Machine-learning estimates, not calculations

With ML-HSE06, we obtain for interstitial Be next to interstitial Mn in C (space group Fd-3m) an E_b (positive means attraction) for Beᵢ¹⁺ + Mnᵢ¹⁺ → (Beᵢ–Mnᵢ)²⁺ of 0.42 eV.
Calculations on Pᵢ diffusion in ordered ferroelectric hafnium zirconate (space group #7) (q = +1) with surrogate r2SCAN yield a migration barrier of 1.03 eV.
Calculations on C on Si's site next to interstitial Li in alpha-quartz SiO2 (space group P3221) with ML-estimated HSE06 (remark: shallow levels aren't counted) yield a donor level (0/1+) above E_v of 5.77 eV.
With surrogate HSE06, we obtain for Ag on Zn's site next to interstitial Be in wurtzite ZnO (space group P63mc) an E_b (positive means attraction) for neutral pair from neutral constituents of 3.1 eV.
With estimated r2SCAN, we obtain for Mnᵢ diffusion in 4H-carborundum (space group #186) (q = 0) a migration barrier of 2.29 eV.
Calculations on the Sn-Na pair (Sn_Al–Na_Al) in corundum (aluminium oxide) with ML-predicted HSE06 yield an E_b (positive means attraction) for E_F at midgap of 1.12 eV.
Calculations on the Mo-Li pair (Mo_Zr–Li_Zr) in monoclinic zirconium oxide (space group #14) with estimated HSE06 yield an E_b (positive means attraction) for E_F at midgap of 1.59 eV.
Calculations on the Mg-Ga pair (Mg_Si–Ga_Si) in diamond cubic elemental silicon (space group #227) with ML-estimated HSE06 (remark: shallow levels aren't counted) yield an acceptor ionization energy (1−/0) of 0.44 eV.